Estimated by a model fitted to DFT

At the surrogate r²SCAN+rVV10 level, Fe(110) on Li3PO4(010) (lithiophosphate structure) (remark: this method failed a lab check: a work of adhesion's change between two substrates) shows a work of separation of 0.81 J/m².
According to surrogate r²SCAN+rVV10, P63/mmc Dy(10-11) on R-3m LiRhO2(0001) (remark: this method failed a lab check: work of separation) has a work of separation of 2.57 J/m².
At the surrogate r²SCAN+rVV10 level, a TiH$_2$(101)/YCu$_5$(10-10) stack shows a work of separation of 1.93 J/m².
At the surrogate r²SCAN+rVV10 level, Cmcm NbB(010) on Cmmm Ta5B6(111) shows a work of separation of 5.45 J/m².
According to surrogate r²SCAN+rVV10, Sb(0001) bonded to N-terminated TaN(10−12) (tungsten carbide structure) (remark: this method has passed no lab check, and failed one on pairs that react) has a work of separation of 0.53 J/m².
According to surrogate r²SCAN+rVV10, a CaAg(001)/Au(111) stack has a work of separation of 2.38 J/m².
At the surrogate r²SCAN+rVV10 level, a RuB$_2$(100)/CdZnTe$_2$(112) [zincblende (110)] stack (remark: this method failed a lab check: work of separation) shows a work of separation of 1.22 J/m².
According to surrogate r²SCAN+rVV10, a BaZnOS(010)/MgSiAs$_2$(101) stack has a work of separation of 0.67 J/m².
At the surrogate r²SCAN+rVV10 level, a TiSi$_2$(111) [Fddd]/CaH$_2$(011) stack (remark: this method failed a lab check: work of separation) shows a work of separation of 1.28 J/m².
At the surrogate r²SCAN+rVV10 level, an Ac(111)/Rb$_2$PbCl$_6$(111) stack (remark: this method failed a lab check: work of separation) shows a work of separation of 2.86 J/m².
At the surrogate r²SCAN+rVV10 level, a TlBr(100)/Cu$_3$TaSe$_4$(100) stack shows a work of separation of 0.54 J/m².
According to surrogate r²SCAN+rVV10, a ZrSiS(001)/HfRu(110) stack has a work of separation of 2.01 J/m².
According to surrogate r²SCAN+rVV10, a Pt$_2$Si(100)/HfC(100) stack has a work of separation of 2.61 J/m².
According to surrogate r²SCAN+rVV10, an Er(10-10)/cubic ZnS(110) stack (remark: this method failed a lab check: work of separation) has a work of separation of 2.04 J/m².
According to surrogate r²SCAN+rVV10, Ni(001) bonded to Mg-terminated MgB$_2$(0001) (aluminium diboride structure) (remark: this method has passed no lab check, and failed one on pairs that react) has a work of separation of 3.54 J/m².
At the surrogate r²SCAN+rVV10 level, a BaO(100)/Cu$_2$CdSiTe$_4$(001) stack shows a work of separation of 0.64 J/m².